Note: every value here is a machine-learned estimate of the named method's result; none was calculated or measured. Some random noise has been added.

Modelling Mo on In's site next to Sb on P's site in zinc-blende InP (F-43m) with surrogate DFT-HSE06, one finds that the binding energy E<sub>b</sub> for neutral defects (isolated defects minus complex) is 0.5 eV.
The short answer is that the surrogate DFT-r2SCAN work of separation (relaxed, with the impurity staying on whichever surface gives the lower energy) for a film of Ir (111) on TiN (110) with F at a dose of 6.3e14 cm^-2 at the interface (remark: not checked against measurements) is 0.10 J/m².
With the surrogate DFT-HSE06 functional, the binding energy (positive if they attract) (between neutral defects) for a Cr interstitial complexed with Si-site S in zincblende SiGe (compositionally ordered alloy) works out to about 0.9 eV.
Next is an overlayer of Sn (100) on Mo-ended SrMoO3 (001) with 6.4e14 Cl atoms per square centimetre at the buried interface (remark: not checked against measurements), where surrogate DFT-r2SCAN puts the relaxed interfacial work of separation at about 0.37 J/m².
